Properties predicted by machine learning for real and hypothetical materials.

We ran ML-r²SCAN on Mg₂TiSnGe₁₂N₂₀ (P-1, triclinic) and found that its Debye temperature of the mean phonon frequency is 854 K.
When Ca₂Ir₃ZnPb₄ (P-4m2, tetragonal) is calculated with ML-r²SCAN, the mean interband ε2 from 800 to 2500 nm is 37.2.
We ran ML-HSE06 on the (110) surface of CsHg₅Br₁₁ (C2/m, monoclinic) (from the bulk band edges) and found that its electron affinity is 4.17 eV.
When P-3m1 MgBr2(0001) on Fm-3m KBr(100) is calculated with ML-r²SCAN+rVV10 with HSE06 band edges, the conduction offset (film less substrate) is -1.38 eV.